Surrogate-model predictions

We ran surrogate r²SCAN+rVV10 on Fm-3m PbTe(100) on P212121 KAs(001) and found that its work of separation is 0.45 J/m².

When Pmmn RuB2(110) on F-43m AgI(110) is calculated with surrogate r²SCAN+rVV10 (remark: this method failed a lab check: work of separation), the work of separation is 1.01 J/m².

We ran surrogate r²SCAN+rVV10 on Pm-3m NdB6(111) on Pm-3m HoHg(111) and found that its work of separation is 2.03 J/m².

We ran surrogate r²SCAN+rVV10 on Li₂Te(110) deposited on Cu₂HgGeS₄(110) and found that its work of separation is 0.56 J/m².